Surrogate-model predictions

Within surrogate r2SCAN+rVV10, Pbcn Mo2C(101) on P-3m1 PdTe2(0001) is found to have a work of separation of 2.54 J/m².